Predictions of a model fitted to DFT for materials that may not exist (not first-principles results)

At the ML-HSE06 + spin-orbit coupling level, the Ga0.3125Al0.6875As/Ga0.875Al0.125As heterojunction grown on GaAs(001) (remark: this method failed a lab check) shows a hole barrier from the first layer into the second of -0.33 eV.
At the ML-r2SCAN level, hexagonal Sn3Sc2Ba3 (P63/mcm, hexagonal) shows a predicted band gap of 0.00 eV.
At the ML-r2SCAN level, a neutral missing antimony atom (V_Sb) in hexagonal Zr5SiSb3 (P63/mcm, hexagonal) (μ_Sb at the Sb-rich limit) shows a formation energy of 3.50 eV.
According to ML-r2SCAN, tetragonal Ca2Rb3I2Cl5 (I4/mmm, tetragonal) has an electronic permittivity by r2SCAN of 2.69.